1. LaYCuSi₂ (space group C2/m, No. 12): ML-r²SCAN ωp 2.35 eV
2. Hf₃Nb₂Co₃Rh₄ (space group Amm2, No. 38): ML-r²SCAN ωp 2.53 eV
3. Ti₃C₂S (space group P6₃/mmc, No. 194): ML-r²SCAN ωp 2.69 eV
4. MnCo₂Ge₂ (space group Pmma, No. 51): ML-r²SCAN ωp 3.14 eV
5. Ca3ZrTa3In9W10 (space group I4/mmm): ML-r²SCAN ωp 2.81 eV
6. Sr₃AgAl₃Ge₂ (space group P6̄2m, No. 189): ML-r²SCAN ωp 2.59 eV
7. InSnCoSe (space group R3m): ML-r²SCAN+rVV10 ωp 2.30 eV
8. Ti₄VRu₃ (space group Pmmm, No. 47): ML-r²SCAN ωp 3.50 eV
9. MgRh2Pt (space group C2/m): ML-r²SCAN ωp 4.93 eV
10. SrZrSi (space group P4/nmm, No. 129): ML-r²SCAN ωp 2.25 eV
11. Zr₃In (space group I4/mmm, No. 139): ML-r²SCAN ωp 3.44 eV
12. SrSn₈Pd₆ (space group P1̄, No. 2): ML-r²SCAN ωp 3.95 eV
13. Rh3Au4Zn2 (space group C2/m): ML-r²SCAN ωp 3.96 eV
14. VNi₄Zr₃ (space group P4/mmm, No. 123): ML-r²SCAN, from the Fermi surface average plasma frequency ωp 3.53 eV
15. Mn₂NiP (space group I4̄, No. 82): ML-r²SCAN ωp 1.38 eV
16. Cr₃Co₇Ga₆ (space group I4/m, No. 87): ML-r²SCAN ωp 2.26 eV
17. NbRu₄Ga₃ (space group Pmmm, No. 47): ML-r²SCAN ωp 4.44 eV
18. Tb₁₀Si₃Sb₃ (space group P6̄2m, No. 189): ML-r²SCAN ωp 2.19 eV
19. Mg2O5InSi2 (space group P4/mbm): ML-r²SCAN ωp 2.81 eV
20. Ti5PdPt2 (space group P-4m2): ML-r²SCAN ωp 2.92 eV
21. La8Cu2In (space group C2/m): ML-r²SCAN ωp 2.31 eV
22. Y₆Pt₂C (space group P2₁/c, No. 14): ML-r²SCAN ωp 1.65 eV
23. BaLaRu₂Ge₂ (space group P4mm, No. 99): ML-r²SCAN ωp 2.32 eV
24. CuAgSnPdSe4 (space group R-3m): ML-r²SCAN ωp 3.02 eV
25. Ac3La9Sn4Te2Se6 (space group C2/m): ML-r²SCAN+rVV10 ωp 2.52 eV
26. CaSc₃O₂N₂ (space group Cmmm, No. 65): ML-r²SCAN ωp 4.19 eV
27. LiZr4Sc4CoRe6 (space group P4/mmm): ML-r²SCAN ωp 3.58 eV
28. CrRh₆Al₅ (space group Immm, No. 71): ML-r²SCAN ωp 2.41 eV
29. Sc₂VRh₅ (space group Pbam, No. 55): ML-r²SCAN ωp 3.38 eV
30. WZnGe (space group Fdd2, No. 43): ML-r²SCAN ωp 3.61 eV
31. Mg₁₅Bi (space group P6̄m2, No. 187): ML-r²SCAN ωp 4.78 eV
32. NiNbSb (space group P2₁/m, No. 11): ML-r²SCAN ωp 2.32 eV